These calculated values have been blurred a little, so none is exact

monoclinic HfO2, La substituting for Hf paired with the O vacancy; approximate HSE06; energy gain upon La_Hf(-1) + v_O(+1) → La_Hf–v_O(0) 0.88 eV
wurtzite GaN, nearest-neighbour pair of F at an interstitial site and one C atom in place of a host Ga atom; approximate HSE06 (remark: C_Ga–F_i can rearrange into a lower defect; F_i can rearrange into a lower defect); binding energy of the pair in charge state +1 1.63 eV